Machine-learning estimates for materials that may not exist.

[ML-r²SCAN] As₄In₆Se₄Zn (P1, No. 1): static permittivity = 12.9
[ML-HSEsol] GeN₂ (Fm3̄m, No. 225): static permittivity = 17.6
[ML-r2SCAN and HSE06] Dy3NbBi2Se12 (P1): static permittivity = 26.2
[ML-r2SCAN and HSE06] Ca₅P₄V (P1, No. 1): static permittivity = 16.8
[ML-r2SCANh] LuTa7O19 (P-6c2): static permittivity = 37.9
[ML-r2SCAN+rVV10 and HSE06] potassium copper trichloride (P6₁22, No. 178): static permittivity = 6.6
[ML-r2SCAN and HSE06] BeBiO₄Tb (Pca2₁, No. 29): static permittivity = 25.4
[ML-r²SCAN] BaMgCdS3 (Pmn21): static permittivity = 10.6
[ML-r²SCAN] BaRaHf2N4 (P212121): static permittivity = 22.4
[ML-r2SCANh] CeNPSn (R3̄m, No. 166): static permittivity = 34.5
[ML-r2SCAN+U, with HSE06's ε∞] Gd₄O₁₆Sr₃Ti₂W (C2/c, No. 15): static permittivity = 31.7
[ML-r2SCAN+U and HSE06] BiCaO₁₀Si₄ (P4/ncc, No. 130): static permittivity = 7.9